ML estimates for real and hypothetical materials (not simulated directly)

[ML-r²SCAN+rVV10] AlRhSe4S6 (space group I4/mmm): elastic stiffness C66 = 18.3 GPa
[ML-r2SCAN] Sr4Au5Sn (space group P4/mmm): elastic stiffness C66 = 20.1 GPa